- TlCuHfS3 (Cmcm), at T = 300 K: ML-r2SCAN+rVV10 90% quantile of the κL-weighted phonon frequency distribution 178 cm⁻¹
- CdTiV2O8 (P-3m1), Va_Ti[0], Ti-rich: ML-r²SCAN E_f (unrelaxed) 18.3 eV